Estimates for ideal, clean interfaces

{"compound": "PtSi (101) [Pnma] on Pt2Ge3 (001) [Pnma]", "method": "ML-r2SCAN+rVV10", "work of separation per unit area [J/m²]": 2.39}